Please note that all values here are machine-learned estimates of the indicated method's results, not actual calculations or measurements. Some random noise has been added.

The segregation energy (final minus initial energy as the dopant leaves the semiconductor interior for the best interface site) for Sn on a host lattice site at the interface of HfOs on Si(110) (remark: an idealized interface), according to ML-predicted r²SCAN, is 0.03 eV.
We report the ML-predicted r²SCAN+rVV10 work of separation (relaxed separated slabs minus the joined interface, per unit area, with the impurity on its preferred side) for the Fe(110)/β-NaFeO2-structured MgSiN2(100) junction incorporating 3.1e14 atoms/cm² of N (remark: this method failed its lab check) as about 2.4 J/m^2.
Density functional theory with ML-predicted r²SCAN puts the relaxed adhesion energy (work per area to split the interface, minimized over which surface keeps the impurity) for the TiAl(101)/Ti-terminated 211 MAX-structured Ti2SnC(0001) interface with N at 13.0 atoms per nm² (remark: not checked against measurements) at 4.3 J/m^2.
Turning to Al(111) deposited over C at a dose of 8.9e14 cm^-2 on N-terminated antiperovskite-structured Ti3AlN(001) (remark: not checked against measurements), the ML-predicted r²SCAN relaxed work of separation (cost per unit area of detaching the film, with the impurity on the more favourable face) amounts to about 1.5 J/m^2.
The ML-predicted r²SCAN prediction for the interfacial segregation energy of substitutional As at the plane of contact between NbH2 (relaxed from COD 9009022) and Si(110) (remark: an idealized interface) is -0.82 eV.
In this work, the binding energy (positive if they attract) (between neutral defects) for Ba on Ge's site next to P on Ge's site in diamond-cubic Ge (Fd-3m) at the ML-predicted HSE06 level is about 1.7 eV.
The table lists the ML-predicted r²SCAN interfacial work of separation for the interface between CuZn(110) and Co2Si-structured Ni2Si(210) containing 8.1e14 atoms/cm² of H (remark: not checked against measurements) as about 1.5 J/m^2.
The ML-predicted r²SCAN+rVV10 result for the impurity-modified work of separation of Al2O3(100) (β-gallia type) covered first with 1/2 ML of B and then with In(101) (remark: this method failed a lab check: a work of adhesion's change between two substrates) is 0.47 J/m^2.
Checked the ML-predicted HSE06 capture energy (drop in energy on adding one neutral interstitial to the neutral cluster) for the complex formed when one Ni atom in an interstitial position joins a vacancy decorated with one In on adjacent substitutional sites in Si and got 2.89 eV.
Checked the ML-predicted HSE06 E_b (neutral defects, positive = bound) for a pair made of titanium-site indium and oxygen-site silicon in anatase (titanium(IV) oxide) and got about 0.99 eV.
Going by ML-predicted HSE06, the binding energy (energy released when two neutral defects form a neutral pair) for the Li adatom immediately neighbouring Ru on the Te sublattice in monolayer MoTe2 should be 1.48 eV.
ML-predicted HSE06 | the W-Co pair (W_i–Co_Ge) in quartz-type GeO2 | complex binding energy (isolated defects minus complex) for neutral pair from neutral constituents | about 5.8 eV
Based on ML-predicted r²SCAN+rVV10, the interfacial work of separation for Rh(111) bonded to rock salt-structured VN(001) with 11.9 atoms/nm² of P in between (remark: this method has passed no lab check, and failed one on pairs that react) is estimated at about 0.93 J/m^2.
For an interstitial Co atom at the interface of Na on Si(001) (remark: an idealized interface), the segregation energy (energy change on moving the dopant from inside the semiconductor to its most stable interface site) at the ML-predicted r²SCAN level of theory is about -1.2 eV.
System: La on Sc's site next to interstitial Ru in cubic Sc2O3 (Ia-3); functional: ML-predicted HSE06; binding energy of the complex (neutral defects, positive if bound): about 0.7 eV.
With exchange and correlation described by ML-predicted r²SCAN, the work of separation (relaxed separated slabs minus the joined interface, per unit area, with the impurity on its preferred side) for an interface holding 3.9e14 H atoms per square centimetre between Cd(0001) and B-terminated aluminium diboride-structured HfB2(0001) (remark: not checked against measurements) is 0.6 J/m^2.
